These calculated values have been blurred a little, so none is exact.

Using approximate DFT-HSE06, we find that the shift of the band offsets (Si less Si0.75Ge0.25) for the Si/Si0.75Ge0.25(001) heterostructure with Sn replacing an interfacial Ge or Si atom (impurity sheet density 1.66×10¹⁴ cm⁻²) (remark: the alloy is an ordered stand-in) is about 0.01 eV.
Checked the approximate DFT-r2SCAN shift of the band offsets (Ge less Si) for Sn_Ge or Sn_Si at the Ge/Si(001) interface (impurity sheet density 1.69×10¹⁴ cm⁻²) and got -0.01 eV.
Approximate DFT-r2SCAN | C incorporated on Ge or Si sites at the boundary between the Si0.5Ge0.5 layer and the underlying Si(111) (impurity sheet density 1.95×10¹⁴ cm⁻²) (remark: the alloy is an ordered stand-in) | shift of the band offsets (Si0.5Ge0.5 less Si) | -0.1 eV
What does approximate DFT-r2SCAN give for the shift of the band offsets (Al0.5Ga0.5As less GaAs) of Sb in place of As at the interface of Al0.5Ga0.5As on GaAs(001) (0.78×10¹⁴ per cm²)? 0.00 eV.
Within the approximate DFT-r2SCAN approximation, the shift of the band offsets (AlAs less GaAs) for Sb_As at the AlAs/GaAs(001) interface (impurity sheet density 0.78×10¹⁴ cm⁻²) takes the value about 0.01 eV.
The approximate DFT-r2SCAN data give the shift of the band offsets (In0.5Al0.5As less In0.5Ga0.5As) for B in place of Al, Ga or In at the interface of In0.5Al0.5As on In0.5Ga0.5As(001) (1.44×10¹⁴ per cm²) as 0.00 eV.
Question: For a substitutional Sc impurity (Al or Ga site) at the Al0.25Ga0.75N/GaN(0001) interface (impurity sheet density 0.95×10¹⁴ cm⁻²), what is the shift of the band offsets (Al0.25Ga0.75N less GaN) in approximate DFT-r2SCAN? Answer: 0.01 eV.
As for Sc_Ga at the InAs/GaSb(001) interface (impurity sheet density 1.33×10¹⁴ cm⁻²), the shift of the band offsets (InAs less GaSb) with approximate DFT-HSE06 comes out at about -0.04 eV.
If you need the shift of the band offsets (Al0.25Ga0.75As less GaAs) for P_As at the Al0.25Ga0.75As/GaAs(001) interface (impurity sheet density 1.56×10¹⁴ cm⁻²), approximate DFT-HSE06 gives 0.0 eV.
